- Zr (P63/mmc), dilute Mg solute: ML-r2SCAN meta-GGA impurity solution energy relative to its pure element 0.2 eV
- triclinic ordered Cd₀.₂₅Zn₀.₇₅S (P1̄): ML-r2SCAN meta-GGA hole effective mass 1.0 mₑ
- orthorhombic InPd₄Sn (130) (Pmc2₁): ML-r2SCAN meta-GGA work function φ 4.6 eV
- AlAsSb (Sb content 43.75%)/GaAsSb (Sb content 68.75%) on GaSb(110): ML-HSE06 with spin–orbit coupling (remark: this method failed a lab check) valence band offset (AlAs₀.₅₆₂₅Sb₀.₄₃₇₅ relative to GaAs₀.₃₁₂₅Sb₀.₆₈₇₅) -0.5 eV
- CaHfO3/SrZrO3 on Ba0.5Ca0.5Zr0.75Ti0.25O3(001): an ML model of a dielectric-dependent hybrid with spin–orbit coupling (remark: this method failed a lab check) valence band offset (CaHfO₃ relative to SrZrO₃) 0.1 eV
- monoclinic As₂Ba₅Fe₃Ga₃P₂ (Cm): ML-r2SCAN meta-GGA incompressibility 41 GPa
- In₀.₁₂₅Ga₀.₈₇₅As₀.₆₂₅Sb₀.₃₇₅/In₀.₆₂₅Al₀.₁₈₇₅Ga₀.₁₈₇₅As on InP(001): ML-HSE06 with spin–orbit coupling (remark: this method failed a lab check) valence band offset (In₀.₁₂₅Ga₀.₈₇₅As₀.₆₂₅Sb₀.₃₇₅ relative to In₀.₆₂₅Al₀.₁₈₇₅Ga₀.₁₈₇₅As) 0.4 eV
- ZnSeTe (Te content 6.25%)/ZnSSe (Se content 81.25%) on GaAs(001): ML-HSE06 with spin–orbit coupling (remark: this method failed a lab check) conduction band offset (ZnS₀.₁₈₇₅Se₀.₈₁₂₅ relative to ZnSe₀.₉₃₇₅Te₀.₀₆₂₅) 0.0 eV